Cu2CdSnS4(001) [I-42m]/SiO2(110) [I-42d] by ML-r²SCAN+rVV10 with HSE06 band edges => VBM of Cu2CdSnS4 relative to SiO2 3.67 eV